# Surrogate-model predictions for possibly hypothetical materials (not first-principles results)

[ML-r²SCAN] Pt3Zn deposited on β-Ga2O3 (100): interface energy = 1.78 J/m²
[ML-r²SCAN] YIn3 deposited on 6H-SiC (000-1): interface energy = 1.46 J/m²
[ML-r²SCAN] Pt3In on F-terminated diamond(110): interface energy = -3.43 J/m²
[ML-r²SCAN] NiSi2 deposited on β-Ga2O3 (001): interface energy = 0.82 J/m²